Estimated by a model fitted to DFT

Calculations on CsCl-type PrCd(100)/tetragonal Sr4P2O(001) with estimated r2SCAN+rVV10 (remark: this method failed a lab check: work of separation) yield a W_sep of 1.07 J/m2.
With estimated r2SCAN+rVV10, we obtain for hexagonal Pt2Si3(10-10)/orthorhombic CuTe(001) a W_sep of 0.49 J/m2.